Surrogate-model predictions

| Formula | Functional | Ideal work of separation [J m-2] |
|---|---|---|
| P4/mmm PdHg(101) deposited on Pm-3m YZn(111) | ML-r2SCAN+rVV10 | 2.79 |